- NbMgCo4 (F-43m): ML-r²SCAN absolute value of the spin polarization at EF 48.0 %
- Zr3Ni2RhSi3 (R3m): ML-GGA-PBEsol absolute value of the spin polarization at EF 8.5 %